Rough figures, taken from calculations and perturbed at random

According to approximate HSE06, Ta at a Hf site beside Mg on the Hf site in HfO2 in Pca21 has a (-1/-2) level measured from the valence band maximum of 5.04 eV.

According to approximate HSE06, the Be_Al-V_Al pair in 2H-AlN (remark: Be_Al–v_Al can rearrange into a lower defect) has a 0/-1 charge-state transition energy above the VBM of 1.59 eV.